Estimated by a model fitted to DFT

Fm-3m KI(100) on Cmc21 Rb2Se3(010)
functional: surrogate r²SCAN+rVV10
work of separation: 0.24 J/m²